Rough figures, taken from calculations and perturbed at random.

As for Sn substituting for Si in plane 4 (site 1, 4 Si neighbors) at the a-Hf$_{0.50}$Si$_{0.50}$/Si interface, sample 4, the segregation energy from the bulk with approximate r2SCAN (VASP, relaxed) comes out at about 0.01 eV.
The segregation energy from the bulk obtained with approximate HSE06 with spin–orbit coupling for the In-doped a-Ti$_{0.50}$Si$_{0.50}$/Si contact (wide sample 10, dopant on Si site 10 in the film, next to 4 Ti + 3 Si) is about -1.63 eV.
Checked the approximate r2SCAN (VASP, relaxed) segregation energy from the bulk for substitutional Se on Si site 2 (3 Ge and 1 Si neighbors) in layer 5 of the a-Ti$_{0.33}$(Si,Ge)0.67/Si$_{0.5}$Ge$_{0.5}$ interface (sample 4) and got about -0.38 eV.
For substitutional B on Ge site 3 of plane 5, with 1 Ge and 3 Si nearest neighbors, in sample 4 of an amorphous Ti$_{0.33}$(Si,Ge)0.67 contact to Si$_{0.5}$Ge$_{0.5}$, approximate r2SCAN (VASP, relaxed) gives the segregation energy from the bulk as about -0.20 eV.
Estimated segregation energy from the bulk for C substituting for Si in plane 4 (site 2, 4 Si neighbors) at the a-Ti$_{0.50}$Si$_{0.50}$/Si interface, sample 26 (approximate r2SCAN (Ansatz, unrelaxed, k points: 4)): about -0.03 eV.
Q: What is the approximate r2SCAN (VASP, relaxed) segregation energy from the bulk for As for Si in plane 4 (site 1, with 4 Si as neighbours) at a contact of amorphous Ti0.50Si0.50 on Si, wide sample 7? A: about -0.3 eV.
Using approximate HSE06 (VASP, unrelaxed, k points: 2), we find that the segregation energy from the bulk for As substituting for Si in plane 3 (site 4, 4 Si neighbors) at the a-Ti$_{0.50}$Si$_{0.50}$/Si interface, sample 26 is about -0.11 eV.
With the approximate r2SCAN (VASP, relaxed, force limit: 0.01, spin orbit: False) functional, the segregation energy from the bulk for substitutional Sn on Si site 1 (2 Ge and 2 Si neighbors) in layer 3 of the a-Ti$_{0.50}$(Si,Ge)0.50/Si$_{0.5}$Ge$_{0.5}$ interface (sample 15) works out to -0.02 eV.
What does approximate r2SCAN (VASP, relaxed) give for the segregation energy from the bulk of B for Si in plane 1 (site 1, with 1 Ti and 4 Si as neighbours) at a contact of amorphous Ti0.50Si0.50 on Si, sample 23? about -0.68 eV.
Modelling substitutional In on Si site 1 (1 Ti and 4 Si neighbors) in layer 1 of the a-Ti$_{0.50}$Si$_{0.50}$/Si interface (sample 23) with approximate HSE06 with spin–orbit coupling, one finds that the segregation energy from the bulk is -1.57 eV.
Density functional theory with approximate HSE06 with spin–orbit coupling puts the segregation energy from the bulk for substitutional B on Si site 2 (3 Co and 4 Si neighbors) in layer 1 of the a-Co$_{0.50}$Si$_{0.50}$/Si interface (sample 1) at -0.4 eV.
Within the approximate r2SCAN (Ansatz, unrelaxed) approximation, the segregation energy from the bulk for the Ga impurity occupying Si site 1 in layer 2 of an amorphous Ti$_{0.50}$Si$_{0.50}$ contact to Si (1 Ti and 4 Si neighbors, wide sample 1) takes the value -1.00 eV.
For sample 13 of the a-Ti$_{0.50}$(Si,Ge)0.50/Si$_{0.5}$Ge$_{0.5}$ contact stack with Ga-for-Ge substitution in the amorphous layer (site 1, local environment: 5 Ti, 1 Ge), we find the approximate r2SCAN (VASP, unrelaxed, k points: 4) segregation energy from the bulk to be -0.86 eV.
Here the segregation energy from the bulk for As for Si in plane 3 (site 4, with 4 Si as neighbours) at a contact of amorphous Ti0.50Si0.50 on Si, sample 26 is given by approximate HSE06 with spin–orbit coupling as about -0.39 eV.
Next is substitutional Sn on Si site 1 (2 Ti and 5 Si neighbors) in layer 1 of the a-Ti$_{0.62}$Si$_{0.38}$/Si interface (sample 2), where approximate r2SCAN (VASP, unrelaxed, k points: 2, spin orbit: False) puts the segregation energy from the bulk at 0.2 eV.
System: silicon contacted by amorphous Ti$_{0.50}$Si$_{0.50}$ (wide sample 8) with S in place of Si at site 6 of plane 4 (4 neighboring Si atoms); functional: approximate r2SCAN (Ansatz, on VASP's structure); segregation energy from the bulk: -1.52 eV.
In the case of B substituting for Si on the film side of the a-Ti$_{0.50}$(Si,Ge)0.50/Si$_{0.5}$Ge$_{0.5}$ contact (site 2, coordinated to 2 Ti, 3 Ge and 2 Si, sample 1), the segregation energy from the bulk from approximate HSE06 with spin–orbit coupling is -0.96 eV.
At the approximate HSE06 with spin–orbit coupling level, the segregation energy from the bulk for substitutional Al on Ge site 3 of plane 3, with 3 Ge and 1 Si nearest neighbors, in sample 4 of an amorphous Ti$_{0.33}$(Si,Ge)0.67 contact to Si$_{0.5}$Ge$_{0.5}$ is -1.04 eV.
